Values estimated by a neural network (not calculations).

We ran ML-r2SCAN+rVV10 with HSE06 band edges on the scheelite-type SrMoO₄(112)/RuAl(110) interface and found that its electron Schottky barrier is 1.0 eV.
We ran ML-r2SCAN+rVV10 on the B-ended aluminium diboride-type ScB₂(0001)/Pt(111) interface (remark: this method failed a lab check) and found that its reversible work per unit area to separate the interface into two free surfaces is 4.8 J/m2.
We ran ML-r2SCAN+rVV10 on cubic TiW(100) [bcc (100)] deposited on tetragonal RuIn₃(001) (remark: this method failed a lab check) and found that its work per unit area to separate the interface into two free surfaces is 3.3 J/m2.
When the Pt₃Te₄/AlN(0001) interface is calculated with ML-r2SCAN with HSE06 band edges (remark: this method failed a lab check), the electron Schottky barrier is 2.0 eV.
When the Rh₂Ge/Si(111) interface, with S segregated at the interface is calculated with ML-r²SCAN, the areal energy density of the interface is -0.6 J/m2.
We ran ML-HSE06 + SOC on InAs0.8125Sb0.1875/In0.1875Al0.8125Sb on InAs(001) (remark: this method failed a lab check) and found that its valence band lineup (InAs₀.₈₁₂₅Sb₀.₁₈₇₅ measured from In₀.₁₈₇₅Al₀.₈₁₂₅Sb) is -0.1 eV.
We ran ML-r²SCAN on orthorhombic GaCuSeS [I2₁2₁2₁] (temperature: 300) and found that its direction-averaged phonon thermal conductivity of the isotopically pure crystal at 300 K from the Boltzmann transport equation with r2SCAN is 7 W/(m·K).
When amorphous SiO2/HfO2 with an oxide layer of 50% Ba and 50% Ge is calculated with ML-r²SCAN (remark: a learned potential made the glass; this method failed a lab check; the HfO2 is largely crystalline), the change in threshold voltage is -0.80 V.